Approximate values from a learned model for real and hypothetical materials (not first-principles results)

compound, space group, functional, bulk modulus [GPa]
V3Cr2Ga, P-3m1, ML-DFT-r2SCAN, 126
cubic ScHfNiRu, F-43m, ML-DFT-r2SCAN, 160
triclinic CuGe15Te8Se8, P1, ML-DFT-r2SCAN, 29.2
orthorhombic PbSn3O8, Imma, ML-DFT-r2SCAN, 180